ML estimates for materials that may not exist (not calculations):

Crystal  Symmetry  Theory  Remark  Result
orthorhombic strontium metaniobate(010)  Pbam  ML-r2SCAN+rVV10  -  E<sub>surf</sub> 1.0 J/m^2
HfRh on top of GaP(110)  -  ML-r2SCAN  -  γ<sub>int</sub> 0.3 J/m^2
B<sub>2</sub>O<sub>3</sub>–SnO<sub>2</sub>–MgO–Al<sub>2</sub>O<sub>3</sub> glass (34.3 mol% B<sub>2</sub>O<sub>3</sub>, 35 mol% SnO<sub>2</sub>, 25.2 mol% MgO, 5.6 mol% Al<sub>2</sub>O<sub>3</sub>)  -  ML-r2SCAN+rVV10  a learned potential made the glass  Young's modulus 89 GPa
Y<sub>0.5</sub>Bi<sub>0.5</sub>ScO<sub>3</sub>/Ca<sub>0.5</sub>Pb<sub>0.5</sub>SnO<sub>3</sub> interface, (001) orientation, at the in-plane lattice constant of NdScO<sub>3</sub>  -  an ML model of a dielectric-dependent hybrid + spin-orbit coupling  this method failed a lab check  conduction-band edge of Ca<sub>0.5</sub>Pb<sub>0.5</sub>SnO<sub>3</sub> above that of Y<sub>0.5</sub>Bi<sub>0.5</sub>ScO<sub>3</sub> -1.1 eV
Mo<sub>2</sub>N(001) [I4<sub>1</sub>/amd]/Cd(0001) [P6<sub>3</sub>/mmc] junction  -  ML-r2SCAN+rVV10  this method failed a lab check  work of separation (WoS) 1.9 J/m^2
monoclinic zinc gallium selenide(20-1)  P2<sub>1</sub>/m  ML-r2SCAN+rVV10  -  E<sub>surf</sub> 0.3 J/m^2
In<sub>9</sub>As<sub>34</sub>Sb<sub>11</sub>Se<sub>46</sub> glass (at.%)  -  ML-r2SCAN  a learned potential made the glass  zero-frequency dielectric constant 19
orthorhombic In<sub>4</sub>Sb<sub>3</sub>P  Pmm2  ML-r2SCAN+rVV10  -  bulk modulus B 50 GPa